Within ML-r2SCAN meta-GGA, TiNb2 (P-3m1, trigonal) is found to have a shear sound velocity of 2.09 km s⁻¹.

Within ML-r2SCAN meta-GGA, Ca3Au9In2 (Immm, orthorhombic) is found to have an RMS Fermi velocity of 7.25 ×10⁵ m/s.

Ba2ScZn3Sb5 (R3, rhombohedral) was studied in ML-r2SCAN+rVV10, where its hyperbolic spectral bandwidth Δ(ħω) equals 0.393 eV.

Ag2C3N3H5I2 (P-1, triclinic) was studied in ML-r2SCAN+rVV10 shifted to the HSE06 gap, where its refractive-index anisotropy at 589 nm equals 0.149.

Within ML-r2SCAN+rVV10, Rb9Ac2La4F27 (R-3c) is found to have a hole effective mass along the c axis of 22.7 mₑ.

Ta5Re2As3Se3 (P6_3/m, hexagonal) was studied in ML-r2SCAN meta-GGA, where its crystal binding energy relative to isolated atoms equals 6.07 eV per atom.

SrRh4Te (F-43m, cubic) was studied in ML-r2SCAN meta-GGA, where its interband contribution to ε2 at 1 eV equals 52.9.

A Te-on-P antisite defect in CuIn3P2Te2 (P-4m2, tetragonal) (in the growth that favours it most) was studied in ML-r2SCAN+rVV10 with HSE06 band edges (remark: further charges may be stable), where its formation energy E_f of the defect with charge +1 for a Fermi level at the top of the valence band equals -0.01 eV.

Within ML-r2SCAN meta-GGA, SrCoP2 (Cmcm, orthorhombic) is found to have an average acoustic velocity of 3.76 km s⁻¹.

Sb2S3 (P2_1/m, monoclinic) was studied in ML-r2SCAN+rVV10, where its predicted minimum vertical gap between the valence and conduction bands equals 1.04 eV.

A B-on-Te antisite defect in LiBTe2 (I-42d, tetragonal) (in the growth that favours it most) was studied in ML-r2SCAN+rVV10 with HSE06 band edges (remark: further charges may be stable), where its formation energy E_f of the defect with charge +1 for a Fermi level at the top of the valence band equals 3.32 eV.

Within ML-r2SCAN meta-GGA, RaAc2S4 (I-42d, tetragonal) is found to have a non-SOC r2SCAN band gap of 2.92 eV.